# Learned estimates of DFT results for known or invented materials (not calculations)

formula & symmetry & system & method & remark & result \\
\hline
CoMn & C2/m & one cobalt and one manganese atom with their lattice sites swapped, charge: 0 & ML-r2SCAN & - & swap energy ΔE_swap for two nearby atoms 0.01 eV \\
Na3AgO2 & R-3c & - & ML-r2SCAN & - & valence-band hole effective mass 3.8 m_e \\
Pd3Sn(100) covered by CuInTe2(001) & - & - & ML-r2SCAN+rVV10 & this method failed a lab check & work of separation W_sep 2.39 J/m² \\
ordered NdScSnTe0.5Se0.5 & Immm & - & ML-r2SCAN+rVV10 & - & bulk modulus 67 GPa \\
Ti2MoH4SO12 & Cc & - & ML-r2SCAN & without LO-TO splitting & ω_max(Γ) 3606 cm⁻¹ \\
Sb2Se3(100) covered by LaScO3(100) & - & - & ML-r2SCAN+rVV10 with HSE06 band edges & - & valence band offset Ev(LaScO3) − Ev(Sb2Se3) -1.81 eV \\
GaAl5Te8 & C2 & - & ML-r2SCAN and r2SCAN+rVV10 & - & static k value 10.5 \\
GaN covered by amorphous NbO1.52N0.65 & - & - & ML-r2SCAN with hybrid band edges & a learned potential made the glass; this method failed a lab check & electron tunneling barrier 0.18 eV \\